# A fitted model's guesses (not first-principles results)

SrAgN [R-3m, No. 166] | ML-r2SCAN+rVV10 | cohesive energy: 3.7 eV/atom
BaBi2SO7 [P21/c, No. 14] | ML-r2SCAN shifted to the HSE06 gap | birefringence at long wavelengths: 0.06
TiInBi2SbO9 [P1, No. 1] | ML-r2SCAN+U shifted to the HSE06 gap | onset of direct absorption at 1 per μm: 4.3 eV
MgMnLu2O6 [R3, No. 146] | ML-r2SCAN+U shifted to the HSE06 gap | refractive index at 589 nm (across c): 2.2
InHf7Sn2 [Cmmm] | ML-r²SCAN | states at the Fermi level: 0.69 per eV per atom
BaAl2O(BO3)2 [R32], Ni on Al's site, in the growth that favours it most | ML-r2SCAN with HSE06 band edges (remark: further charges may be stable) | formation energy with Fermi level at valence band top (charge 0): 1.6 eV
Y2CoGaC [P-3, No. 147] | ML-r²SCAN | unscreened plasma energy of free electrons: 2.4 eV
Ta5Li4 [I4/mmm, No. 139] | ML-r²SCAN | Young's modulus: 93 GPa
GeNi2Al4 [P21/m, No. 11] | ML-r²SCAN | elastic constant (C13): 71 GPa
Ti2MoRh [Fm-3m, No. 225] | ML-r²SCAN | interband ε2 (3 eV): 23
Ca2B4ZnGa3 [P-4m2] | ML-r²SCAN | mean interband ε2 from 800 to 2500 nm: 19
Bi2Al4O9(001) covered by NaCl(100), lattice match 2 | ML-r2SCAN+rVV10 with HSE06 band edges | conduction offset (film less substrate): 1.6 eV